## non-crystalline Si0.59Y0.21Sr0.2O1.57N0.08
an ML model of a learned potential results
density: 3.44 g/cm³